Estimates from a network trained on simulations for real and hypothetical materials:

Al3Hg2Au2 (P6/mmm) | ML-r2SCAN | elastic constant C12: 83 GPa
Ca₃La₂Lu₅Ru₁₀C₅ (Immm) | ML-r2SCAN | elastic constant C12: 77 GPa
Ti₂AlInCuP (P4/mmm) | ML-r2SCAN | elastic constant C12: 77 GPa
Gd3Y3Cu6B6N5 (Cmmm) | ML-r2SCAN | elastic constant C12: 101 GPa
Ag₂Nb₃Se₆ (Pmma) | ML-r2SCAN | elastic constant C12: 42 GPa
Zr₂Cu₅Pd₅S₂ (P4/mmm) | ML-r2SCAN | elastic constant C12: 117 GPa
Bi₇Cd₂Te₂ (Imm2) | ML-r2SCAN | elastic constant C12: 29 GPa
Sr₉Mg₉ZnTePt₈Au₆ (P-62m) | ML-r2SCAN | elastic constant C12: 48 GPa
Mn₂LaWO₆ (P6₃mc) | ML-r²SCAN+U | elastic constant C12: 122 GPa
Sn₉Sc₇ (Pm-3m) | ML-r2SCAN | elastic constant C12: 55 GPa
MgHfGa₂ (P4/mmm) | ML-r2SCAN | elastic constant C12: 54 GPa
BaAg₂SiSeS₃ (P1) | ML-r²SCAN+rVV10 | elastic constant C12: 37 GPa
SrGe3Se4 (Pm) | ML-r²SCAN+rVV10 | elastic constant C12: 32 GPa
CeFeNb (Pnma) | ML-r2SCAN | elastic constant C12: 57 GPa
Dy₃NiGaS₇ (P6₃) | ML-r2SCAN | elastic constant C12: 37 GPa
Mg5Si2Sb (I4/mcm) | ML-r2SCAN | elastic constant C12: 32 GPa